Ni4B3 on AlGaN2(000-1)
functional: ML-r²SCAN with HSE06 band edges
remark: this method failed a lab check
Schottky barrier to the conduction band: 1.45 eV

VIr/silicon(001) Schottky junction, with Ti segregated at the interface
functional: ML-r²SCAN with HSE06 band edges
remark: this method failed a lab check
Schottky barrier to the conduction band: 0.56 eV

tungsten/zinc oxide (10-10) Schottky junction
functional: ML-r²SCAN with HSE06 band edges
remark: this method failed a lab check
Schottky barrier to the conduction band: -0.10 eV

Zr<sub>2</sub>Cu/Ga<sub>2</sub>AsSb(001) Schottky junction
functional: ML-r²SCAN with HSE06 band edges
remark: this method failed a lab check
Schottky barrier to the conduction band: -0.01 eV

Nb<sub>6</sub>C<sub>5</sub>/SiGe(110) Schottky junction
functional: ML-r²SCAN with HSE06 band edges
remark: this method failed a lab check
Schottky barrier to the conduction band: 0.57 eV

trinickel silicide/6H-SiC(0001) Schottky junction
functional: ML-r²SCAN with HSE06 band edges
remark: this method failed a lab check
Schottky barrier to the conduction band: 1.32 eV

Hf2Pd on Cd2SeTe(001)
functional: ML-r²SCAN with HSE06 band edges
remark: this method failed a lab check
Schottky barrier to the conduction band: -0.06 eV

titanium monosulfide/zinc oxide (000-1) Schottky junction
functional: ML-r²SCAN with HSE06 band edges
remark: this method failed a lab check
Schottky barrier to the conduction band: 0.06 eV

LaIr<sub>2</sub>/InGaAs<sub>2</sub>(001) Schottky junction
functional: ML-r²SCAN with HSE06 band edges
remark: this method failed a lab check
Schottky barrier to the conduction band: -0.31 eV

hafnium trialuminide/gallium nitride (10-10) Schottky junction
functional: ML-r²SCAN with HSE06 band edges
remark: this method failed a lab check
Schottky barrier to the conduction band: 0.61 eV

PtTe2 on 3C-SiC(001)
functional: ML-r²SCAN with HSE06 band edges
remark: this method failed a lab check
Schottky barrier to the conduction band: 0.38 eV

ScPd<sub>2</sub>Ga/silicon(001) Schottky junction, with Li segregated at the interface
functional: ML-r²SCAN with HSE06 band edges
remark: this method failed a lab check
Schottky barrier to the conduction band: 0.35 eV